- TbSi4As3Rh7 [R-3m, No. 166]: ML-r2SCAN meta-GGA Q_LSP (−ε′/ε″) at 633 nm 0.00
- Ba2PtCu3 [Pmm2]: ML-r2SCAN meta-GGA Q_LSP (−ε′/ε″) at 633 nm 0.06